Estimated by a model fitted to DFT

{"compound": "PbSe (111) with a BaCu2Se2 (101) overlayer", "method": "ML-r2SCAN+rVV10", "work of separation per unit area [J m⁻²]": 0.72}
{"compound": "Ga2O3 (0001) (corundum structure) with a Ca (001) overlayer", "method": "ML-r2SCAN+rVV10", "remark": "this method failed a lab check: a work of adhesion's change between two substrates", "interface separation energy [J m⁻²]": 2.65}
{"compound": "NiSb (10-11) with a CoSi2 (111) overlayer", "method": "ML-r2SCAN+rVV10", "work of separation per unit area [J m⁻²]": 2.62}
{"compound": "GaP (100) with an YRh2 (110) overlayer", "method": "ML-r2SCAN+rVV10", "remark": "this method failed a lab check: work of separation", "work of separation per unit area [J m⁻²]": 3.31}
{"compound": "P4/nmm PaAs2(001) on Cmcm ScGe(111)", "method": "ML-r2SCAN+rVV10", "work of separation per unit area [J m⁻²]": 1.21}
{"compound": "GaSb (100) with a NdCd (100) overlayer", "method": "ML-r2SCAN+rVV10", "remark": "this method failed a lab check: work of separation", "work of separation per unit area [J m⁻²]": 2.55}
{"compound": "La2O2S (01-11) with a Sr2GeSe4 (100) overlayer", "method": "ML-r2SCAN+rVV10", "work of separation per unit area [J m⁻²]": 0.47}
{"compound": "P63/mmc Co(10-10) on Fm-3m KF(100)", "method": "ML-r2SCAN+rVV10", "remark": "this method failed a lab check: work of separation", "work of separation per unit area [J m⁻²]": 0.42}
{"compound": "InSe (0001) [P-6m2] with a BaSe3 (100) overlayer", "method": "ML-r2SCAN+rVV10", "work of separation per unit area [J m⁻²]": 0.27}
{"compound": "NbAs (001) with a CrSb (10-10) overlayer", "method": "ML-r2SCAN+rVV10", "work of separation per unit area [J m⁻²]": 2.88}
{"compound": "PdCu3 (110) with a HoTl (110) overlayer", "method": "ML-r2SCAN+rVV10", "work of separation per unit area [J m⁻²]": 3.35}
{"compound": "Bi (01-12) with a V2GaC (0001) overlayer", "method": "ML-r2SCAN+rVV10", "work of separation per unit area [J m⁻²]": 2.97}
{"compound": "AlPO4 (10-10) with a Ti2O3 (01-12) overlayer", "method": "ML-r2SCAN+rVV10", "remark": "this method failed a lab check: work of separation", "work of separation per unit area [J m⁻²]": 1.28}
{"compound": "Bi2Se3 (0001) with a LaRh (001) overlayer", "method": "ML-r2SCAN+rVV10", "remark": "this method failed a lab check: work of separation", "work of separation per unit area [J m⁻²]": 1.69}
{"compound": "BP (110) with a Ti3SiC2 (10-12) overlayer", "method": "ML-r2SCAN+rVV10", "remark": "this method failed a lab check: work of separation", "work of separation per unit area [J m⁻²]": 2.6}
{"compound": "Pb (111) with a Ni3Si (110) overlayer", "method": "ML-r2SCAN+rVV10", "work of separation per unit area [J m⁻²]": 2.77}
{"compound": "SrTiN2 (001) with a Cr3C2 (001) overlayer", "method": "ML-r2SCAN+rVV10", "remark": "this method failed a lab check: work of separation", "work of separation per unit area [J m⁻²]": 1.25}
{"compound": "Mg2NF (101) with a Zr2Si (101) overlayer", "method": "ML-r2SCAN+rVV10", "remark": "this method failed a lab check: work of separation", "work of separation per unit area [J m⁻²]": 1.5}
{"compound": "YAlO3 (001) (orthorhombic perovskite structure) with a CuAu (101) overlayer", "method": "ML-r2SCAN+rVV10", "remark": "this method failed a lab check: a work of adhesion's change between two substrates", "interface separation energy [J m⁻²]": 1.23}
{"compound": "NiMnSb (111) with a LaRh2 (111) overlayer", "method": "ML-r2SCAN+rVV10", "work of separation per unit area [J m⁻²]": 3.07}
{"compound": "Ta3B2 (110) with a TaGe2 (0001) overlayer", "method": "ML-r2SCAN+rVV10", "work of separation per unit area [J m⁻²]": 4.47}
{"compound": "monoclinic MoO2 (010) with an Y4C5 (010) overlayer", "method": "ML-r2SCAN+rVV10", "work of separation per unit area [J m⁻²]": 2.11}
{"compound": "Pm-3n W(111) on I4/mmm TiGa3(101)", "method": "ML-r2SCAN+rVV10", "work of separation per unit area [J m⁻²]": 4.74}
{"compound": "NaTaO3 (120) (orthorhombic perovskite structure) with a Ce (111) overlayer", "method": "ML-r2SCAN+rVV10", "remark": "this method failed a lab check: a work of adhesion's change between two substrates", "interface separation energy [J m⁻²]": 1.89}
{"compound": "Ti3Al (10-10) with a LiPd (0001) overlayer", "method": "ML-r2SCAN+rVV10", "work of separation per unit area [J m⁻²]": 4.51}
{"compound": "Ca2Si (011) with a Li (110) overlayer", "method": "ML-r2SCAN+rVV10", "remark": "this method failed a lab check: work of separation", "work of separation per unit area [J m⁻²]": 1.03}
{"compound": "K2Se (110) with a TaB2 (10-11) overlayer", "method": "ML-r2SCAN+rVV10", "remark": "this method failed a lab check: work of separation", "work of separation per unit area [J m⁻²]": 0.79}
{"compound": "FePt (100) with a ThIr5 (11-21) overlayer", "method": "ML-r2SCAN+rVV10", "work of separation per unit area [J m⁻²]": 4.82}
{"compound": "V-terminated V3Si (001) (A15 structure) with a Pb (001) overlayer", "method": "ML-r2SCAN+rVV10", "remark": "this method has passed no lab check, and failed one on pairs that react", "interface separation energy [J m⁻²]": 2.03}
{"compound": "ZnAl2O4 (001) (spinel structure) with a CuPd (110) overlayer", "method": "ML-r2SCAN+rVV10", "remark": "this method failed a lab check: a work of adhesion's change between two substrates", "interface separation energy [J m⁻²]": 1.32}
{"compound": "Cu2GeTe3 (121) with a ScPt (110) overlayer", "method": "ML-r2SCAN+rVV10", "work of separation per unit area [J m⁻²]": 1.74}
{"compound": "MgO (100) with a NbB2 (10-11) overlayer", "method": "ML-r2SCAN+rVV10", "remark": "this method failed a lab check: work of separation", "work of separation per unit area [J m⁻²]": 0.86}